According to ML-DFT-r2SCAN, Ti₃Al on an amorphous SiO₂ substrate (remark: a learned potential made the glass) has a work per unit area to separate the interface without relaxation of 2.41 J/m2.

According to ML-DFT-r2SCAN, Mg3Pt on amorphous HfSiO4 (remark: a learned potential made the glass) has a work per unit area to separate the interface without relaxation of 1.47 J/m2.

According to ML-DFT-r2SCAN, SnW on an amorphous SiO₂ substrate (remark: a learned potential made the glass) has a work per unit area to separate the interface without relaxation of 0.06 J/m2.

According to ML-DFT-r2SCAN, largely disordered NbW on an amorphous ZrO₂ substrate (remark: a learned potential made the glass) has a work per unit area to separate the interface without relaxation of 3.49 J/m2.